Surrogate-model predictions

compound & method & remark & result \\
\hline
film of monoclinic Cu6Sn5(001) on monoclinic SrSiO3(11-1) & ML-predicted r2SCAN+rVV10 & this method failed a lab check: work of separation & work of separation per unit area 0.63 J/m^2 \\
film of NaCl-type ThSe(100) on orthorhombic SrCaGe(001) & ML-predicted r2SCAN+rVV10 & this method failed a lab check: work of separation & work of separation per unit area 0.7 J/m^2 \\
film of A15 Cr3Si(100) on tetragonal CoSn2(110) & ML-predicted r2SCAN+rVV10 & - & work of separation per unit area 3.07 J/m^2 \\
film of α-Al(111) on cubic CsH(100) & ML-predicted r2SCAN+rVV10 & this method failed a lab check: work of separation & work of separation per unit area 0.45 J/m^2 \\
film of orthorhombic perovskite SrRuO3(100) on cubic KCl(110) & ML-predicted r2SCAN+rVV10 & this method failed a lab check: work of separation & work of separation per unit area 0.55 J/m^2 \\
P21/c Pd7Se2(001) on R-3c Zr3O(10-11) & ML-predicted r2SCAN+rVV10 & - & work of separation per unit area 4.29 J/m^2 \\
Pb(111) on W2B(101) (CuAl2 structure) & ML-predicted r2SCAN+rVV10 & this method has passed no lab check, and failed one on pairs that react & interface separation energy 2.32 J/m^2 \\
film of cubic Nb3Al2C(100) on HfO2(001) [Pbca] & ML-predicted r2SCAN+rVV10 & this method failed a lab check: work of separation & work of separation per unit area 2.31 J/m^2 \\
film of orthorhombic Cu2GeTe3(101) on WC-type ZrTe(10-10) & ML-predicted r2SCAN+rVV10 & - & work of separation per unit area 0.46 J/m^2 \\
film of tetragonal NbRu(101) on tetragonal Mn2Au(103) & ML-predicted r2SCAN+rVV10 & - & work of separation per unit area 3.61 J/m^2 \\
film of cubic ZnGa2O4(100) on tetragonal K2UO4(001) & ML-predicted r2SCAN+rVV10 & - & work of separation per unit area 0.98 J/m^2 \\
film of rhombohedral PtTe(0001) on ζ-Fe2N-type W2C(010) & ML-predicted r2SCAN+rVV10 & - & work of separation per unit area 2.21 J/m^2 \\
film of hexagonal CuS(0001) on α-W(100) & ML-predicted r2SCAN+rVV10 & - & work of separation per unit area 4.48 J/m^2 \\
Pm-3m NdCd(110) on Pmmn Cu3Sn(100) & ML-predicted r2SCAN+rVV10 & - & work of separation per unit area 2.1 J/m^2 \\
film of hexagonal LaZn5(10-10) on CaF2-type NiSi2(111) & ML-predicted r2SCAN+rVV10 & - & work of separation per unit area 2.44 J/m^2 \\
film of TiSi2(001) [Fddd] on orthorhombic LaFeO3(110) & ML-predicted r2SCAN+rVV10 & this method failed a lab check: work of separation & work of separation per unit area 1.39 J/m^2 \\
Pm-3m ScPt(111) on P42/mnm ZnF2(100) & ML-predicted r2SCAN+rVV10 & this method failed a lab check: work of separation & work of separation per unit area 1.81 J/m^2 \\
film of orthorhombic CdP2(010) on monoclinic BiVO4(010) & ML-predicted r2SCAN+rVV10 & - & work of separation per unit area 0.67 J/m^2 \\
film of tetragonal Ir3Si(001) on cubic VN(100) & ML-predicted r2SCAN+rVV10 & - & work of separation per unit area 2.86 J/m^2 \\
P-3m1 MgI2(0001) on Pnma BaCO3(001) & ML-predicted r2SCAN+rVV10 & - & work of separation per unit area 0.21 J/m^2 \\
film of monoclinic NbTe2(20-1) on hexagonal WS2(0001) & ML-predicted r2SCAN+rVV10 & this method failed a lab check: work of separation & work of separation per unit area 0.27 J/m^2 \\
film of orthorhombic TiSi(210) on tetragonal CoPt(001) & ML-predicted r2SCAN+rVV10 & - & work of separation per unit area 4.13 J/m^2 \\
film of cubic BN(111)A on tetragonal SrHBr(001) & ML-predicted r2SCAN+rVV10 & - & work of separation per unit area 0.65 J/m^2 \\
film of tetragonal CdSnP2(110) on cubic GaAs(110) & ML-predicted r2SCAN+rVV10 & - & work of separation per unit area 1.66 J/m^2 \\
P63/mmc LiNbO2(0001) on R-3m B6P(0001) & ML-predicted r2SCAN+rVV10 & - & work of separation per unit area 0.87 J/m^2 \\
film of tetragonal BaNb7O9(001) on B1 MgO(100) & ML-predicted r2SCAN+rVV10 & this method failed a lab check: work of separation & work of separation per unit area 1.76 J/m^2 \\
film of antifluorite K2Te(111) on SiO2(101) [I-42d] & ML-predicted r2SCAN+rVV10 & - & work of separation per unit area 0.75 J/m^2 \\
film of α-Ti3SiC2(0001) on D03 LaMg3(110) & ML-predicted r2SCAN+rVV10 & - & work of separation per unit area 2.79 J/m^2 \\
Fm-3m Pt(110) on C2/m Nb2Se(100) & ML-predicted r2SCAN+rVV10 & - & work of separation per unit area 3.41 J/m^2 \\
film of monoclinic Ta6S(100) on antifluorite Na2Te(110) & ML-predicted r2SCAN+rVV10 & this method failed a lab check: work of separation & work of separation per unit area 0.97 J/m^2 \\
film of hexagonal close-packed Lu(0001) on cubic TiN(100) & ML-predicted r2SCAN+rVV10 & - & work of separation per unit area 2.55 J/m^2 \\
film of monoclinic Cu6Sn5(001) on fcc Cu(111) & ML-predicted r2SCAN+rVV10 & - & work of separation per unit area 2.41 J/m^2 \\